amorphous yttrium aluminum silicon magnesium oxide (Y$_{0.42}$Al$_{0.35}$Si$_{0.16}$Mg$_{0.07}$O$_{1.545}$) was studied in an ML model of a learned potential, where its density (d) equals 3.92 g/cc.
Within an ML model of a learned potential, amorphous Se-Te-Si-Ga (29 at.% Te, 14 at.% Si and 6 at.% Ga, balance Se) is found to have a density (d) of 4.30 g/cc.
amorphous magnesium lanthanum titanium oxide (Mg$_{0.56}$La$_{0.34}$Ti$_{0.1}$O$_{1.27}$) was studied in an ML model of a learned potential, where its density (d) equals 4.58 g/cc.
Within an ML model of a learned potential, amorphous Si$_{18}$Mg$_{13.6}$Sr$_{12.3}$O$_{44.9}$N$_{11.2}$ is found to have a density (d) of 3.37 g/cc.
amorphous Ti88La12 oxide was studied in an ML model of a learned potential, where its density (d) equals 4.71 g/cc.
Within an ML model of a learned potential, amorphous Se-As-S-Si (25 at.% As, 24 at.% S and 11 at.% Si, balance Se) is found to have a density (d) of 3.33 g/cc.
Within an ML model of a learned potential, amorphous Si$_{18.1}$Sr$_{10.4}$Ta$_{10}$O$_{41.9}$N$_{19.7}$ is found to have a density (d) of 4.75 g/cc.
Within an ML model of a learned potential, amorphous silicon aluminum tantalum oxide (Si$_{0.65}$Al$_{0.21}$Ta$_{0.14}$O$_{1.965}$) is found to have a density (d) of 2.96 g/cc.
Within an ML model of a learned potential, amorphous Al$_{14.9}$Si$_{10.9}$Ta$_{10.5}$O$_{50.3}$N$_{13.4}$ is found to have a density (d) of 4.48 g/cc.
amorphous Si$_{19.9}$Sr$_{16.9}$Mg$_{5.5}$O$_{49.1}$N$_{8.7}$ was studied in an ML model of a learned potential, where its density (d) equals 3.52 g/cc.
amorphous Te-Ge-Ga (30 at.% Ge and 21 at.% Ga, balance Te) was studied in an ML model of a learned potential, where its density (d) equals 5.19 g/cc.
amorphous Si$_{21.9}$Al$_{12.4}$Sr$_7$O$_{36.9}$N$_{21.7}$ was studied in an ML model of a learned potential, where its density (d) equals 3.12 g/cc.
Within an ML model of a learned potential, amorphous Se-As-Ge (33 at.% As and 8 at.% Ge, balance Se) is found to have a density (d) of 4.15 g/cc.
amorphous gallium strontium oxide (Ga$_{0.64}$Sr$_{0.36}$O$_{1.32}$) was studied in an ML model of a learned potential, where its density (d) equals 4.25 g/cc.
Within an ML model of a learned potential, amorphous Si$_{26.8}$Al$_{12.6}$O$_{36.3}$N$_{24.2}$ is found to have a density (d) of 2.75 g/cc.
Within an ML model of a learned potential, SiAlOxNy glass (Si:Al = 80:20, O:N = 77:23) is found to have a density (d) of 2.53 g/cc.
amorphous aluminum tantalum silicon oxide (Al$_{0.6}$Ta$_{0.3}$Si$_{0.1}$O$_{1.85}$) was studied in an ML model of a learned potential, where its density (d) equals 4.55 g/cc.
Within an ML model of a learned potential, amorphous Al45Y29Si26 oxide is found to have a density (d) of 3.48 g/cc.
Within an ML model of a learned potential, amorphous Si86Y14 oxide is found to have a density (d) of 2.55 g/cc.
Within an ML model of a learned potential, amorphous Si$_{24.7}$Ti$_{12.2}$O$_{41.6}$N$_{21.5}$ is found to have a density (d) of 3.04 g/cc.
Within an ML model of a learned potential, amorphous Te-S-As (21 at.% S and 13 at.% As, balance Te) is found to have a density (d) of 5.14 g/cc.
amorphous Te-Ge (18 at.% Ge, balance Te) was studied in an ML model of a learned potential, where its density (d) equals 5.43 g/cc.
amorphous Te-Sb-Ge-Si (25 at.% Sb, 7 at.% Ge and 7 at.% Si, balance Te) was studied in an ML model of a learned potential, where its density (d) equals 5.52 g/cc.
Within an ML model of a learned potential, amorphous Te-Ga-As (17 at.% Ga and 16 at.% As, balance Te) is found to have a density (d) of 5.37 g/cc.
amorphous Fe47La44Y9 oxide was studied in an ML model of a learned potential, where its density (d) equals 5.26 g/cc.
amorphous lanthanum aluminum silicon magnesium oxide (La$_{0.5}$Al$_{0.35}$Si$_{0.08}$Mg$_{0.07}$O$_{1.505}$) was studied in an ML model of a learned potential, where its density (d) equals 4.81 g/cc.
amorphous Al-Si-O (cation ratio Al:Si = 76:24) was studied in an ML model of a learned potential, where its density (d) equals 2.76 g/cc.
amorphous Se-Si-S-As (24 at.% Si, 22 at.% S and 8 at.% As, balance Se) was studied in an ML model of a learned potential, where its density (d) equals 2.86 g/cc.
Within an ML model of a learned potential, amorphous Si$_{22.4}$Ta$_{10.8}$Ti$_{1.7}$O$_{44.2}$N$_{20.8}$ is found to have a density (d) of 4.32 g/cc.
amorphous Te-S-As-Sb (26 at.% S, 19 at.% As and 13 at.% Sb, balance Te) was studied in an ML model of a learned potential, where its density (d) equals 4.89 g/cc.
amorphous Ge23As18Si10Te49 was studied in an ML model of a learned potential, where its density (d) equals 4.93 g/cc.
amorphous Al67Te33 oxynitride with 39% N was studied in an ML model of a learned potential, where its density (d) equals 3.95 g/cc.